amorphous Zr72H28 at 1.923 g/cm³ by ML-r2SCAN (remark: a learned potential made the glass) -> dielectric constant κ (static) 16.2
AgGa(SO4)2 (C2/m), at 300 K by ML-r2SCAN -> isotopically pure lattice thermal conductivity 1.40 W m-1 K-1
1L TiS₃/Mo(111) interface by ML-r2SCAN+rVV10 -> unrelaxed work of separation W_sep 5.39 J/m^2
GaNpI8 (C2/m) by ML-r2SCAN+U -> compression modulus 8.0 GPa